# Values estimated by a neural network for possibly hypothetical materials

We ran ML-r2SCAN on Pt7GaRh2As2 (space group P4/mmm) and found that its interband contribution to ε2 at 1.5 eV is 41.3.